Estimates, from a fitted model

For each compound: ML-estimated band gap [eV]; ML-estimated bulk modulus [gigapascals]; ML-estimated thermal conductivity [W/(m K)]
Hf2O15Sr6Y2Zr: 5.30 124 1.76
Ca2V4Te2H2O17: 2.75 55 1.49
Na2Mg3(GeSe4)2: 2.51 30.4 1.13
Cu1.791Ag0.199Zn1.03Sn0.99Se4: 1.00 60 2.42
La2EuO4: 2.26 98 2.03
gallium dibromide: 3.96 12.3 2.10
KEuSiTe4: 1.21 19.0 0.77
YbAuB2O6: 2.67 122 6.7
RbNb2AsSe10: 1.29 20.7 0.78
Cs2Sn2.94P0.06Ga2S10: 2.83 23.0 0.85
GaSb0.1P0.9: 1.95 83 23.0
Ga2SnTe3: 0.68 29.2 1.35
Sb5IS7: 1.60 24.9 0.90
PtMn2O4: 2.08 163 4.72
CsHgSbSe2.95S0.05 (space group Cmcm, orthorhombic): 1.70 18.1 0.317
Ag1.98Tl0.02Te4O11: 2.68 78 1.81